According to ML-r²SCAN, the VP/3C-SiC (001) interface has a specific interface energy γi of 2.27 J/m^2.